{"compound": "Fe2WNb", "space_group": "I4mm", "method": "ML-r2SCAN", "ε_2 at 0.75 eV excluding the intraband (Drude) term": 59}